Rough figures, taken from calculations and perturbed at random

monoclinic hafnia, substitutional Ta impurity at the Hf site complexed with a substitutional Ca impurity at the Hf site (Ta_Hf–Ca_Hf) by approximate HSE06 → Eb (positive if bound) for Ca_Hf⁻² + Ta_Hf⁻¹ → (Ca_Hf-Ta_Hf)⁻³ -0.32 eV